{"compound": "amorphous Ti50Nb41W9 oxide", "method": "ML-r2SCAN with HSE06's shift", "remark": "a learned potential made the glass; this method failed a lab check", "estimated Tauc bandgap Eg [eV]": 4.02}
{"compound": "InGaSb2 (100) (P-4m2) [zincblende (110)] contacted by NbB2 (10-11) (P6/mmm)", "method": "ML-r2SCAN+rVV10 with HSE06 band edges", "remark": "this method failed a lab check", "electron Schottky barrier [eV]": -0.17}
{"compound": "Co(0001) on Bi2O3(−101) (bismite structure)", "method": "ML-r2SCAN+rVV10 with HSE06 band edges", "electron Schottky barrier [eV]": 1.40}
{"compound": "NbSnSrNaO6", "space_group": "F-43m", "method": "ML-r2SCAN", "modulus of elasticity in shear [GPa]": 102}
{"compound": "a-Si0.6Al0.32Y0.08O1.287N0.342", "method": "ML-r2SCAN", "remark": "a learned potential made the glass", "estimated Eg including tail states [eV]": 3.73}
{"compound": "InSe2", "space_group": "R-3m", "method": "ML-r2SCAN+rVV10", "remark": "without LO-TO splitting", "highest optical phonon frequency at Γ [cm^-1]": 217}
{"compound": "EuGdV2O8", "space_group": "P-62c", "system": "(10-10) surface, from the bulk band edges", "method": "ML-r2SCAN", "ionization potential [eV]": 7.39}
{"compound": "Cmcm Gd3NbO7(100) on Pnma Sb2Se3(100)", "method": "ML-r2SCAN+rVV10 with HSE06 band edges", "remark": "4f levels left out", "valence band offset (Gd3NbO7 relative to Sb2Se3) [eV]": -1.97}
{"compound": "BaS2", "space_group": "I4/mcm", "system": "N on S's site", "method": "ML-r2SCAN+rVV10 with HSE06 band edges", "remark": "further charges may be stable", "charge-state transition level (0/1−) referenced to the VBM [eV]": 1.36}
{"compound": "Sb(0001) on MgTiO3(0001) (ilmenite structure)", "method": "ML-r2SCAN+rVV10", "remark": "this method failed a lab check", "W_sep [J/m2]": 0.38}
{"compound": "film of IrSn2 on Si (110)", "method": "ML-r2SCAN with HSE06 band edges", "remark": "this method failed a lab check", "electron Schottky barrier [eV]": 0.67}
{"compound": "YBa2TlS5", "space_group": "Cmc21", "system": "(010) face, from the bulk band edges", "method": "ML-HSE06", "ionization potential [eV]": 6.44}